Machine-learning estimates for materials that may not exist.

We ran ML-r2SCAN on Ba₅Y₂Sc₃Tl₅Te₆S₉ (#43) and found that its ω_max is 366 cm⁻¹.

When GdCuOS (#129) is calculated with ML-r2SCAN, the ω_max is 594 cm⁻¹.

When TaPdH (#62) is calculated with ML-r2SCAN, the ω_max is 1440 cm⁻¹.

We ran ML-r2SCAN on Cs₂KAgF₆ (#225) and found that its ω_max is 494 cm⁻¹.

We ran ML-r2SCAN+U on DyAcO4 (I4122) and found that its ω_max is 782 cm⁻¹.

When Ag₂In₂SiS₆ (#9) is calculated with ML-r2SCAN, the ω_max is 561 cm⁻¹.

We ran ML-r2SCAN+rVV10 on Ga24CuAg7Te16P16 (Cmcm) and found that its ω_max is 387 cm⁻¹.

We ran ML-r2SCAN on Na₂ZrTeO₆ (#148) and found that its ω_max is 858 cm⁻¹.

When BaLaAgTe₃ (#63) is calculated with ML-r2SCAN+rVV10, the ω_max is 158 cm⁻¹.

When BaCoFe₄O₈ (#216) is calculated with ML-r2SCAN+U, the ω_max is 662 cm⁻¹.

We ran ML-r2SCAN+U on LiVBi₂O₇ (#4) and found that its ω_max is 844 cm⁻¹.

When K₂TiTeO₆ (#163) is calculated with ML-r2SCAN, the ω_max is 756 cm⁻¹.

We ran ML-r2SCAN+rVV10 on Cs₂PdF₂Br₄ (#139) and found that its ω_max is 511 cm⁻¹.

We ran ML-r2SCAN on CaNbF₆ (#166) and found that its ω_max is 642 cm⁻¹.

We ran ML-r2SCAN on YBe₂Cr₃S₈ (#166) and found that its ω_max is 543 cm⁻¹.

We ran ML-r2SCAN on SrRhPb (#12) and found that its ω_max is 175 cm⁻¹.

We ran ML-r2SCAN on Sc2Si2O7 (Fd-3m) and found that its ω_max is 938 cm⁻¹.

We ran ML-r2SCAN on Ba₃U₂O₉ (#167) and found that its ω_max is 771 cm⁻¹.

We ran ML-r2SCAN+U on CaYO3 (P21/m) and found that its ω_max is 752 cm⁻¹.

We ran ML-r2SCAN on PrNiBN (P4/nmm) and found that its ω_max is 1043 cm⁻¹.

We ran ML-r2SCAN on Ca₃P₄O₁₃ (#2) and found that its ω_max is 1279 cm⁻¹.

We ran ML-r2SCAN on Pb₂GaSbO₆ (#146) and found that its ω_max is 704 cm⁻¹.

When ZnHfN2 (P63/mmc) is calculated with ML-r2SCAN, the ω_max is 767 cm⁻¹.

When HoAlS₃ (#62) is calculated with ML-r2SCAN, the ω_max is 436 cm⁻¹.